Machine-learning estimates, not calculations

When Ni(111) (Fm-3m) grown on Ti2C(110) (Fd-3m) is calculated with estimated r2SCAN+rVV10, the work of separation W_sep is 3.68 J/m^2. We ran estimated r2SCAN+rVV10 on Fm-3m Li2S(110) on P63mc BeO(10-10) and found that its work of separation W_sep is 0.51 J/m^2. We ran estimated r2SCAN+rVV10 on K2PtCl6(111) (Fm-3m) grown on KYS2(0001) (R-3m) and found that its work of separation W_sep is 0.43 J/m^2. We ran estimated r2SCAN+rVV10 on TiSb2(110) (I4/mcm) grown on AlF3(10-11) (R-3c) (remark: this method failed a lab check: work of separation) and found that its work of separation W_sep is 0.77 J/m^2. We ran estimated r2SCAN+rVV10 on R-3 Te4O9(0001) on R-3m TlBiTe2(0001) and found that its work of separation W_sep is 0.38 J/m^2. When Nb4O5(100) (P42/nmc) grown on HoTl(110) (Pm-3m) is calculated with estimated r2SCAN+rVV10, the work of separation W_sep is 2.96 J/m^2. When Os(0001) deposited on NiGe(011) is calculated with estimated r2SCAN+rVV10 (remark: this method has passed no lab check, and failed one on pairs that react), the work of separation W_sep is 3.06 J/m^2. We ran estimated r2SCAN+rVV10 on La(111) deposited on brookite-structured TiO2(001) (remark: this method failed a lab check: a work of adhesion's change between two substrates) and found that its work of separation W_sep is 2.14 J/m^2.